Neural-network predictions for possibly hypothetical materials.

crystal & symmetry & method & clamped-ion dielectric permittivity ε(∞) \\
\hline
Zr(N2O4)(OH)2 & C2/c & ML-DFT (r2SCAN) & 3.0 \\